Properties predicted by machine learning for known or invented materials (not simulated directly)

1. Zn2P5 (space group F-43m), neutral Zn vacancy, Zn-rich: ML-DFT-r2SCAN formation energy 2.2 eV
2. Al0.5Zr0.5O1.5N0.17 gate dielectric on InGaAs2: ML-r2SCAN with hybrid band edges (remark: a learned potential made the glass; this method failed a lab check) electron barrier 2.5 eV